Estimates, from a fitted model

# ML-estimated Young modulus [GPa]; ML-estimated thermal conductivity k [W/(m K)]; ML-estimated Vickers hardness H_V [gigapascals]
Ti₂AlC₀.₆₇N₀.₃₃ | 282 29.5 5.4
Li₀.₃Rb₂.₇B₂P₃H₂O₁₃ | 55 1.42 3.2
In0.97Ga0.03BMo | 242 24.3 6.9
Lu₁₅C₁₉ | 210 14.7 11
SrGe3Te4 [R3m] | 47.5 0.85 1.3
NaKAs₂O₆ | 66 2.78 1.8
MnCa₂IO₆ | 111 1.59 5.8
Tm₃SbO₇ | 224 1.67 11
Bi₄CoEu₄Sr₂O₁₅ | 111 1.84 5.6
Co₂TiP₂O₉ | 131 2.48 6.9
Ni₁₇Nb₂ | 236 39.2 4.5
Ti₀.₂Ta₀.₈C | 524 43.1 27
Mo₃La₄BaSe₁₀S₃ | 72 0.88 2.6
Ti₅.₅Mg₇.₅ [R-3m, no. 166] | 88 18.4 1.7
SnNb₂N [P6₃/mmc, no. 194] | 194 22.9 3.7
Ti₂CSe | 264 21.2 7.0
Mn₂N (dimanganese nitride) [P6₃/mmc, no. 194] | 224 10.0 9
Al₈Cr₄Tb | 181 6.2 6.2
Ba0.42Ni4Sb8.93Sn3.07 | 108 14.9 4.7
IrC2 | 299 50.1 22
Re₃Sb₇ [Im-3m, no. 229] | 178 6.1 5.2
Ag₅Te₈ [I-43m, no. 217] | 32.7 6.1 1.2
Mn3Co0.3Cu0.7N0.74 | 204 9.6 7.6
Ge2Te3 | 28.3 3.29 1.1